Machine-learning estimates, not calculations

## Pb(100) deposited on ScAlN2(100) [wurtzite (11-20)]
ML-predicted r2SCAN+rVV10 results
remark: this method failed a lab check: work of separation
work of separation: 0.9 J/m²

## ZrTe2(0001) deposited on Ti2Se(110)
ML-predicted r2SCAN+rVV10 results
work of separation: 1.6 J/m²

## Mg3Sb2(0001) deposited on ZnSe(110)
ML-predicted r2SCAN+rVV10 results
work of separation: 0.7 J/m²

## HoAs(100) deposited on NiS(11-20)
ML-predicted r2SCAN+rVV10 results
work of separation: 1.4 J/m²